Estimates, from a fitted model

Columns: ML-estimated volume per atom [Å³ per atom]; ML-estimated incompressibility [gigapascals]; ML-estimated thermal conductivity [W/(m K)]; ML-estimated highest zone-centre phonon frequency [cm⁻¹]; ML-estimated melting point [K]
Ag2Ca(CO3)2 | 12.37 71 1.3 1480 1100
CeI2O8F2 | 15.26 37.7 1.8 907 740
CaNa2Cu(VO4)2 | 12.85 73 2.0 939 1300
MnH6C6N2Cl2O | 12.47 17.6 2.5 3092 630
Na2Ge3S6 | 23.5 23.0 1.7 410 810
K3BrF6 | 17.95 21.2 0.8 519 650
K3Li3V2F12 | 13.58 42.4 1.8 626 1000
Fe1.92Tm0.08MoO6 | 11.66 137 4.4 882 1400
Eu6Mg23 | 28.8 27.7 14 258 900
SnC7H16O3 | 9.61 8.8 1.9 3281 300
Ni2Sb2O7 | 10.73 194 9 788 1800
TbFe3Bi4O12 | 13.26 106 1.9 665 1300
Cs2NaYbI6 [Fm-3m] | 44.8 13.6 0.57 154 910
Li2TeSb | 23.8 27.7 1.8 309 990
Ga3B4Pd9 | 12.70 171 26 623 1300
TaAg2SeF11 | 14.98 20.4 0.38 718 510